Estimated by a model fitted to DFT

Crystal & Theory & Remark & Result \\
\hline
PaAs(100) (Fm$\bar{3}$m)/AuSn(10$\bar{1}$1) (P6$_{3}$/mmc) interface & estimated r2SCAN+rVV10 & - & work of interfacial separation 1.6 J/m2 \\
Ti$_{3}$Al(0001) (P6$_{3}$/mmc)/NbN(10$\bar{1}$0) (P$\bar{6}$m2) interface & estimated r2SCAN+rVV10 & - & work of interfacial separation 4.1 J/m2 \\
TiAlN$_{2}$(001) (P4/mmm) [rock salt (100)]/CaBr$_{2}$(100) (Pnnm) interface & estimated r2SCAN+rVV10 & this method failed a lab check: work of separation & work of interfacial separation 0.5 J/m2 \\
In$_{6}$S$_{7}$(101) (P2$_{1}$/m)/BaTiO$_{3}$(100) (P4mm) interface & estimated r2SCAN+rVV10 & - & work of interfacial separation 0.7 J/m2 \\
V$_{3}$Sn(110) (Pm$\bar{3}$n)/Mg(0001) (P6$_{3}$/mmc) interface & estimated r2SCAN+rVV10 & - & work of interfacial separation 2.6 J/m2 \\
V$_{3}$Sn(100) (Pm$\bar{3}$n)/TlCl(110) (Pm$\bar{3}$m) interface & estimated r2SCAN+rVV10 & this method failed a lab check: work of separation & work of interfacial separation 1.1 J/m2 \\
CuAu$_{3}$(110) (Pm$\bar{3}$m)/Er(10$\bar{1}$0) (P6$_{3}$/mmc) interface & estimated r2SCAN+rVV10 & - & work of interfacial separation 3.8 J/m2 \\
Si(100) (Fd$\bar{3}$m)/PbTe(110) (Fm$\bar{3}$m) interface & estimated r2SCAN+rVV10 & - & work of interfacial separation 1.1 J/m2 \\
Sc-terminated ScB$_{2}$(11$\bar{2}$1)/Co(0001) interface & estimated r2SCAN+rVV10 & this method has passed no lab check, and failed one on pairs that react & work of separation (WoS) 2.8 J/m2 \\
SnO$_{2}$(110)/CuPd(110) interface & estimated r2SCAN+rVV10 & this method failed a lab check: a work of adhesion's change between two substrates & work of separation (WoS) 1.6 J/m2 \\
Mo$_{2}$N(101)/Rh(111) interface & estimated r2SCAN+rVV10 & this method has passed no lab check, and failed one on pairs that react & work of separation (WoS) 4.1 J/m2 \\
CaAl$_{4}$O$_{7}$(100) (C2/c)/SrGa$_{4}$O$_{7}$(100) (C2/c) interface & estimated r2SCAN+rVV10 & - & work of interfacial separation 2.3 J/m2 \\